Note: every value here is a machine-learned estimate of the named method's result; none was calculated or measured. Some random noise has been added.

When substitutional Te on the Si site where PdSn3 meets SiGe(001) (remark: an idealized interface) is treated with ML-predicted r2SCAN, the dopant segregation energy (positive if the dopant prefers the semiconductor interior to every interface site) is -1.8 eV.
Evaluating the interfacial work of separation for a layer of NiAl(110) on a substrate of FeSi-type CoSi(001) with 7.0 atoms of O per square nanometre sandwiched between them (remark: not checked against measurements) with ML-predicted r2SCAN gives 0.60 J/m².
The ML-predicted r2SCAN data give the relaxed film-substrate work of separation for a film of Y(0001) on YF3(010) (β-YF3 structure) with 11.7 atoms/nm² of N at the interface (remark: not checked against measurements) as about 1.4 J/m².
What does ML-predicted HSE06 give for the pair binding strength (energy by which the neutral pair lies below its separate neutral constituents) of Si occupying one N site paired with the Al_B substitutional defect at nearest-neighbour distance in bulk hexagonal BN? 0.9 eV.
Within the ML-predicted HSE06 approximation, the neutral-interstitial binding energy for silicon containing interstitial Li attached to the vacancy-dopant cluster Be3V takes the value about 1.79 eV.
Based on ML-predicted HSE06, the binding energy (separated minus paired, all defects neutral) for a single Pd interstitial as a nearest neighbour of Pd at an interstitial site in bulk 2H-WS2 is estimated at 0.78 eV.
The ML-predicted HSE06 data give the binding energy for a complex of H at an interstitial site and Bi on the O sublattice at nearest-neighbour separation in rutile GeO2 (remark: all defects neutral) as 1.4 eV.
Density functional theory with ML-predicted HSE06 puts the interstitial binding energy (relative to the existing neutral cluster and a distant neutral interstitial, positive if bound) for germanium containing interstitial Cu attached to a vacant site bordered by one As in substitutional positions at 3.4 eV.
Our ML-predicted r2SCAN estimate of the interfacial work of separation for the Ni(111)/spinel-type MgGa2O4(001) boundary decorated with 2/3 ML of B (remark: not checked against measurements) is about 1.2 J/m².
Checked the ML-predicted r2SCAN+rVV10 impurity-modified work of separation for the NiAl(110)/N-ended ε-Fe2N-type Ta2N(-12-11) boundary decorated with an amount of C equivalent to 3/4 ML (remark: this method has passed no lab check, and failed one on pairs that react) and got 2.1 J/m².
With the ML-predicted HSE06 functional, the overall cluster binding energy (all species neutral, positive when more stable than the fully separated parts) for a vacancy with one Sb and two Sn on neighbouring lattice sites in germanium works out to 2.4 eV.
